Estimated by a model fitted to DFT

| Formula | Method | Remark | Work of separation W_sep [J/m^2] |
|---|---|---|---|
| film of MgAu (110) on tantalum disilicide (10-10) | surrogate r²SCAN+rVV10 | - | 2.24 |
| P63/m Nb3S4(11-20) on Pnnm CaBr2(010) | surrogate r²SCAN+rVV10 | this method failed a lab check: work of separation | 0.58 |